Source of all values: a machine-learned model estimating the named method's output, not calculations or measurements. Some random noise has been added.

For the interfacial segregation energy of substitutional P sitting between the V3Si film and the SiGe(110) surface (remark: an idealized interface), ML-predicted r2SCAN yields -1.8 eV.
Q: What is the ML-predicted HSE06 binding energy for the nearest-neighbour configuration of one Li atom in place of a host Si atom and the Cr interstitial in orthorhombic Si2N2O (remark: all defects neutral)? A: 7.56 eV.
System: Rh(001) on B-ended aluminium diboride-type NbB2(0001) with Cr at 6.0 atoms per nm² trapped beneath the film (remark: this method has passed no lab check, and failed one on pairs that react); functional: ML-predicted r2SCAN+rVV10; relaxed interfacial work of separation: 4.1 J/m2.
Checked the ML-predicted HSE06 pairing energy (isolated neutral defects minus neutral pair, positive if bound) for the nearest-neighbour pair of the Mo-on-Si substitution and the Sc-on-Si substitution in Si (Fd-3m) and got 2.38 eV.
Estimated neutral complex binding energy for Hf0.5Zr0.5O2 in hafnia's polar orthorhombic form, with Hf and Zr in alternate (001) planes containing substitutional P on the O site and one H atom in an interstitial position as nearest neighbours (ML-predicted HSE06): 3.2 eV.
Entry for the Pd(111)/polar orthorhombic hafnia-type HfO2(210) interface after the addition of N at a coverage of 0.56 ML (remark: not checked against measurements): ML-predicted r2SCAN relaxed separation energy per unit area = 0.14 J/m2.
